Estimates from a network trained on simulations for known or invented materials (not calculations)

[ML-r²SCAN with HSE06's shift] non-crystalline ZrBiAlON (15.8 at.% Zr, 14.2 at.% Bi, 10.5 at.% Al, 41 at.% O and 18.4 at.% N) (remark: a learned potential made the glass; this method failed a lab check): estimated Tauc-plot optical bandgap = 2.99 eV
[ML-r²SCAN with HSE06's shift] non-crystalline AlSiCaON (24.2 at.% Al, 15.6 at.% Si, 1.2 at.% Ca, 39.5 at.% O and 19.5 at.% N) (remark: a learned potential made the glass; this method failed a lab check): estimated Tauc-plot optical bandgap = 5.16 eV
[ML-r²SCAN with HSE06's shift] non-crystalline Ti–Si–Te–S (49 at.% Ti, 8 at.% Si, 32 at.% Te and 11 at.% S) (remark: a learned potential made the glass; this method failed a lab check): estimated Tauc-plot optical bandgap = 2.04 eV
[ML-r²SCAN with HSE06's shift] non-crystalline lithium calcium hafnium oxide (Ca/(Li+Ca+Hf) = 0.43, Hf/(Li+Ca+Hf) = 0.06) (remark: a learned potential made the glass; this method failed a lab check): estimated Tauc-plot optical bandgap = 4.80 eV
[ML-r²SCAN with HSE06's shift] non-crystalline niobium aluminum hafnium oxide (Al/(Nb+Al+Hf) = 0.34, Hf/(Nb+Al+Hf) = 0.22) (remark: a learned potential made the glass; this method failed a lab check): estimated Tauc-plot optical bandgap = 4.35 eV
[ML-r²SCAN with HSE06's shift] non-crystalline Zn–In–Te (18 at.% Zn, 13 at.% In and 69 at.% Te) (remark: a learned potential made the glass; this method failed a lab check): estimated Tauc-plot optical bandgap = 0.85 eV
[ML-r²SCAN with HSE06's shift] non-crystalline Si–Se (62 at.% Si and 38 at.% Se) (remark: a learned potential made the glass; this method failed a lab check): estimated Tauc-plot optical bandgap = 1.69 eV
[ML-r²SCAN with HSE06's shift] non-crystalline In–Se (29 at.% In and 71 at.% Se) (remark: a learned potential made the glass; this method failed a lab check): estimated Tauc-plot optical bandgap = 1.32 eV